| crystal | space group | functional | 13 component of the elastic stiffness tensor in Voigt notation [GPa] |
|---|---|---|---|
| Pd6TaCa | P4/mmm, no. 123 | ML-r²SCAN | 115 |